Machine-learning estimates, not calculations

Task: estimate the estimated HSE06 result for Pd migration by the interstitial mechanism in ZrSiO4 (space group I41/amd) (zircon-type, charge 0).
Answer: migration barrier 0.09 eV

Q: What does surrogate HSE06 give for vacancy-mediated Mn diffusion on the Al sublattice in Al2O3 (space group C2/m) (θ-phase, q=+1)?
A: The migration barrier is 3.02 eV.

Task: estimate the estimated r2SCAN result for Mn_i migration in GaP (space group F-43m) (zinc-blende, q=+1).
Answer: migration barrier 0.61 eV

Task: estimate the estimated r2SCAN result for Mo_i migration in ZnTe (space group F-43m) (zinc-blende, q=0).
Answer: migration barrier 1.03 eV

Q: What does estimated HSE06 give for a N interstitial neighboring a Cr interstitial (N_i–Cr_i) in cubic BAs?
A: The binding energy Eb (isolated defects minus complex) for Cr_i^• + N_i^× → (Cr_i-N_i)^• is 1.24 eV.

Q: What does surrogate r2SCAN give for Ag migration by the interstitial mechanism in GaN (space group P63mc) (wurtzite, charge +1)?
A: The migration barrier is 0.8 eV.

Q: What does estimated r2SCAN give for vacancy-mediated P diffusion on the Ta sublattice in TaN (space group P-6m2) (WC-type)?
A: The migration barrier is 3.33 eV.

Task: estimate the estimated HSE06 result for In on W's site next to interstitial F in 2H-WSe2 (space group P63/mmc).
Answer: binding energy Eb (isolated defects minus complex) for neutral pair from neutral constituents 0.31 eV

Task: estimate the ML-predicted HSE06 result for Si on Hf's site next to interstitial Fe in monoclinic HfO2 (space group P21/c) (remark: shallow levels aren't counted).
Answer: (-1/-2) CTL above the VBM 5.03 eV

Q: What does estimated HSE06 give for Mo substituting for Si neighboring Li substituting for C (Mo_Si–Li_C) in 3C-SiC?
A: The binding energy Eb (isolated defects minus complex) for neutral pair from neutral constituents is 2.58 eV.

Task: estimate the estimated r2SCAN result for Ga_i migration in ZnS (space group F-43m) (zinc-blende, q=+3).
Answer: migration barrier 1.39 eV

Task: estimate the ML-HSE06 result for Sr substituting for Zn neighboring Si substituting for In (Sr_Zn–Si_In) in InGaZnO4 (space group P2/m) (alloy in an ordered configuration) (remark: shallow levels aren't counted).
Answer: (+2/+1) CTL below the CBM 2.85 eV